Values estimated by a neural network for real and hypothetical materials (not first-principles results)

1. SrTiO3/Ba0.5Ca0.5Hf0.75Ge0.25O3 on LSAT(001): an ML model of a dielectric-dependent hybrid + SOC (remark: this method failed a lab check) hole barrier from the first layer into the second 0.60 eV
2. SrSnO$_{3}$/YGa$_{0.25}$Lu$_{0.75}$O$_{3}$ heterojunction on a (001) PrScO$_{3}$ substrate: an ML model of a dielectric-dependent hybrid + SOC (remark: this method failed a lab check) hole barrier from the first layer into the second -1.17 eV
3. β-Al$_{0.25}$Ga$_{1.75}$O$_{3}$/β-In$_{0.5}$Ga$_{1.5}$O$_{3}$ heterojunction on a (010) β-Al$_{0.5}$Ga$_{1.5}$O$_{3}$ substrate: an ML model of a dielectric-dependent hybrid + SOC (remark: this method failed a lab check) hole barrier from the first layer into the second -0.06 eV
4. AgTa$_{0.75}$Nb$_{0.25}$O$_{3}$/KTa$_{0.25}$Sb$_{0.75}$O$_{3}$ heterojunction on a (001) AgNbO$_{3}$ substrate: an ML model of a dielectric-dependent hybrid + SOC (remark: this method failed a lab check) hole barrier from the first layer into the second 1.16 eV
5. PbHf$_{0.25}$Sn$_{0.75}$O$_{3}$/Ba$_{0.5}$Pb$_{0.5}$Sn$_{0.5}$Ti$_{0.5}$O$_{3}$ heterojunction on a (001) LaInO$_{3}$ substrate: an ML model of a dielectric-dependent hybrid + SOC (remark: this method failed a lab check) hole barrier from the first layer into the second 0.23 eV
6. Sr$_{0.5}$Pb$_{0.5}$Zr$_{0.75}$Ti$_{0.25}$O$_{3}$/KTa$_{0.5}$Sb$_{0.5}$O$_{3}$ heterojunction on a (001) Sr$_{0.5}$Ca$_{0.5}$Zr$_{0.25}$Ti$_{0.75}$O$_{3}$ substrate: an ML model of a dielectric-dependent hybrid + SOC (remark: this method failed a lab check) hole barrier from the first layer into the second 1.68 eV
7. β-AlGaO$_{3}$/β-AlIn$_{0.5}$Ga$_{0.5}$O$_{3}$ heterojunction on a ($\bar{2}$01) β-Al$_{1.5}$Ga$_{0.5}$O$_{3}$ substrate: an ML model of a dielectric-dependent hybrid + SOC (remark: this method failed a lab check) hole barrier from the first layer into the second -0.53 eV
8. β-Al1.5Ga0.5O3/β-Al1.25In0.5Ga0.25O3 on β-Ga2O3(010): an ML model of a dielectric-dependent hybrid + SOC (remark: this method failed a lab check) hole barrier from the first layer into the second 0.03 eV
9. SrHfO3/AgTaO3 on BaGeO3(001): an ML model of a dielectric-dependent hybrid + SOC (remark: this method failed a lab check) hole barrier from the first layer into the second -0.95 eV
10. SrZr0.75Sn0.25O3/KNbO3 on Sr0.5Pb0.5SnO3(001): an ML model of a dielectric-dependent hybrid + SOC (remark: this method failed a lab check) hole barrier from the first layer into the second -0.73 eV
11. LaScO$_{3}$/KTa$_{0.25}$Sb$_{0.75}$O$_{3}$ heterojunction on a (001) KSbO$_{3}$ substrate: an ML model of a dielectric-dependent hybrid + SOC (remark: this method failed a lab check) hole barrier from the first layer into the second 0.58 eV
12. La$_{0.5}$Bi$_{0.5}$LuO$_{3}$/YLuO$_{3}$ heterojunction on a (001) BaHf$_{0.5}$Ge$_{0.5}$O$_{3}$ substrate: an ML model of a dielectric-dependent hybrid + SOC (remark: this method failed a lab check) hole barrier from the first layer into the second 0.52 eV
13. SrSnO$_{3}$/SrZrO$_{3}$ heterojunction on a (001) SrTiO$_{3}$ substrate: an ML model of a dielectric-dependent hybrid + SOC (remark: this method failed a lab check) hole barrier from the first layer into the second -0.27 eV
14. SrTi$_{0.25}$Ge$_{0.75}$O$_{3}$/LaScO$_{3}$ heterojunction on a (001) KTaO$_{3}$ substrate: an ML model of a dielectric-dependent hybrid + SOC (remark: this method failed a lab check) hole barrier from the first layer into the second 0.16 eV
15. Sr$_{0.5}$Pb$_{0.5}$SnO$_{3}$/SrSnO$_{3}$ heterojunction on a (001) SrTiO$_{3}$ substrate: an ML model of a dielectric-dependent hybrid + SOC (remark: this method failed a lab check) hole barrier from the first layer into the second 1.37 eV
16. SrSnO3/Y0.5Bi0.5Sc0.25Lu0.75O3 on LaScO3(001): an ML model of a dielectric-dependent hybrid + SOC (remark: this method failed a lab check) hole barrier from the first layer into the second -1.75 eV
17. NaSbO3/K0.5Na0.5SbO3 on SrTiO3(001): an ML model of a dielectric-dependent hybrid + SOC (remark: this method failed a lab check) hole barrier from the first layer into the second -0.17 eV
18. Ba$_{0.5}$Sr$_{0.5}$HfO$_{3}$/SrTiO$_{3}$ heterojunction on a (001) K$_{0.5}$Na$_{0.5}$TaO$_{3}$ substrate: an ML model of a dielectric-dependent hybrid + SOC (remark: this method failed a lab check) hole barrier from the first layer into the second -0.67 eV
19. LaAl0.75Sc0.25O3/Ba0.5Ca0.5SnO3 on KTaO3(001): an ML model of a dielectric-dependent hybrid + SOC (remark: this method failed a lab check) hole barrier from the first layer into the second 0.76 eV
20. CaHfO$_{3}$/SrHfO$_{3}$ heterojunction on a (001) PbHfO$_{3}$ substrate: an ML model of a dielectric-dependent hybrid + SOC (remark: this method failed a lab check) hole barrier from the first layer into the second 0.11 eV
21. NaNb$_{0.5}$Sb$_{0.5}$O$_{3}$/LaGaO$_{3}$ heterojunction on a (001) PrScO$_{3}$ substrate: an ML model of a dielectric-dependent hybrid + SOC (remark: this method failed a lab check) hole barrier from the first layer into the second -0.22 eV
22. BaSnO$_{3}$/Ba$_{0.5}$Ca$_{0.5}$SnO$_{3}$ heterojunction on a (001) SrZrO$_{3}$ substrate: an ML model of a dielectric-dependent hybrid + SOC (remark: this method failed a lab check) hole barrier from the first layer into the second 0.12 eV
23. β-Al0.25Ga1.75O3/β-Al1.25In0.25Ga0.5O3 on β-Al0.25In0.5Ga1.25O3(010): an ML model of a dielectric-dependent hybrid + SOC (remark: this method failed a lab check) hole barrier from the first layer into the second 0.21 eV
24. β-Al$_{1.25}$In$_{0.25}$Ga$_{0.5}$O$_{3}$/β-Al$_{1.5}$Ga$_{0.5}$O$_{3}$ heterojunction on a (010) β-Ga$_{2}$O$_{3}$ substrate: an ML model of a dielectric-dependent hybrid + SOC (remark: this method failed a lab check) hole barrier from the first layer into the second -0.02 eV